Estimated by a model fitted to DFT

ML-r²SCAN+rVV10 gives the C15 YRh2(100)/hexagonal NiAs(10-11) interface a W_sep of 3.25 J m-2.
ML-r²SCAN+rVV10 gives the ZrSi2-type HfGe2(001)/CsCl-type HoHg(110) interface a W_sep of 2.26 J m-2.
ML-r²SCAN+rVV10 predicts that the rhombohedral Zr3O(0001)/tetragonal Mo5Ge3(101) interface has a W_sep of 4.23 J m-2.
ML-r²SCAN+rVV10 gives the orthorhombic Cu3Sn(001)/PbFCl-type CaHBr(001) interface (remark: this method failed a lab check: work of separation) a W_sep of 0.23 J m-2.
ML-r²SCAN+rVV10 gives the fluorite-type NiSi2(111)/cubic AuZn(110) interface a W_sep of 2.04 J m-2.
ML-r²SCAN+rVV10 predicts that the L21 Co2FeAl(100)/orthorhombic BaZnF4(010) interface (remark: this method failed a lab check: work of separation) has a W_sep of 0.87 J m-2.
ML-r²SCAN+rVV10 predicts that Fd-3m LaMg2(110) on Fm-3m ErAs(100) has a W_sep of 1.54 J m-2.
ML-r²SCAN+rVV10 gives the tetragonal ZrS(001)/orthorhombic Rb2PtS2(011) interface (remark: this method failed a lab check: work of separation) a W_sep of 0.32 J m-2.
ML-r²SCAN+rVV10 gives the orthorhombic SrNbO3(010)/CsCl-type ThTe(110) interface a W_sep of 1.8 J m-2.
ML-r²SCAN+rVV10 predicts that the hexagonal Mg(10-11)/mullite-type Bi2Al4O9(100) interface (remark: this method failed a lab check: work of separation) has a W_sep of 1.17 J m-2.
ML-r²SCAN+rVV10 predicts that the cubic BaO(100)/tetragonal LaCuOS(101) interface has a W_sep of 1.02 J m-2.
ML-r²SCAN+rVV10 predicts that the monoclinic TaTe2(20-1)/C15 ZrW2(100) interface has a W_sep of 2.04 J m-2.
ML-r²SCAN+rVV10 predicts that the hexagonal Zr(0001)/cubic YH2(111) interface has a W_sep of 2.16 J m-2.
ML-r²SCAN+rVV10 gives the Bi(0001)–Si-terminated Mo5Si3(110) (W5Si3 type) interface (remark: this method has passed no lab check, and failed one on pairs that react) a W_sep of 0.8 J m-2.
ML-r²SCAN+rVV10 gives the CsCl-type SmRh(111)/cubic Mg2Sn(111) interface (remark: this method failed a lab check: work of separation) a W_sep of 2.43 J m-2.
ML-r²SCAN+rVV10 predicts that P-3m1 Ta2C(01-11) on Pm-3n Nb3Ge(111) has a W_sep of 3.84 J m-2.